Values estimated by a neural network for known or invented materials

When Sr₆Ge₂NF in Fm3̄m is calculated with ML-r2SCAN+rVV10, the hole mass is 0.156 m_e.
We ran ML-r2SCAN on GaTaO3 in R-3 and found that its hole mass is 0.48 m_e.
When bismuthyl nitrate (BiO(NO₃)) in Cmme is calculated with ML-r2SCAN, the hole mass is 2.05 m_e.
When AcMnTeO₆ in Cc is calculated with ML-r2SCAN+rVV10, the hole mass is 6.4 m_e.